ML-DFT-r2SCAN predicts that Ba₂RhH₅ (barium rhodium hydride) in I4mm, #107 has an average electron effective mass of 0.89 m_e.
ML-r2SCAN, over all directions predicts that K₃IrH₆ (potassium iridium hydride) in Cm, #8 has an average electron effective mass of 0.86 m_e.
ML-r2SCAN+rVV10 predicts that N₄H₁₀O₂PtSn in Pnma, #62 has an average electron effective mass of 0.67 m_e.
ML-DFT-r2SCAN gives KNaIn2Ge2O8 in R-3 an average electron effective mass of 0.38 m_e.
ML-DFT-r2SCAN predicts that MgBeZn₆O₈ (magnesium beryllium zinc oxide) in P1, #1 has an average electron effective mass of 0.29 m_e.
ML-r2SCAN+U+rVV10 gives BaYbCo₄O₇ (barium ytterbium cobalt oxide) in Cc, #9 an average electron effective mass of 31 m_e.
ML-r2SCAN+rVV10 gives Y4GeSe7 in Pmn21 an average electron effective mass of 0.51 m_e.
ML-DFT-r2SCAN predicts that RbNpF₅ (rubidium neptunium fluoride) in C2/c, #15 has an average electron effective mass of 15.1 m_e.
ML-DFT-r2SCAN gives Pb₂(PO₄)I in P2₁/c, #14 an average electron effective mass of 0.62 m_e.
ML-DFT-r2SCAN predicts that Zn12Ge5SiO24 in P1 has an average electron effective mass of 0.34 m_e.
ML-r2SCAN+rVV10 predicts that C₉H₉Cl₂N₃O₃S in P1̄, #2 has an average electron effective mass of 8.4 m_e.
ML-r2SCAN+U+rVV10 predicts that KMnCl₃ (potassium manganese chloride) in Pnma, #62 has an average electron effective mass of 3.8 m_e.
ML-DFT-r2SCAN predicts that Cu₃VSeS₃ in P1̄, #2 has an average electron effective mass of 3.2 m_e.
ML-r2SCAN+rVV10 gives FrPaSe₃ (francium protactinium selenide) in Pm3̄m, #221 an average electron effective mass of 5.8 m_e.
ML-r2SCAN+rVV10 predicts that Na₃InSc₂Se₆ (sodium indium scandium selenide) in P6₃mc, #186 has an average electron effective mass of 0.64 m_e.
ML-r2SCAN+U gives Ca₃NiRu₂O₉ (calcium nickel ruthenium oxide) in P6₃/mmc, #194 an average electron effective mass of 6.7 m_e.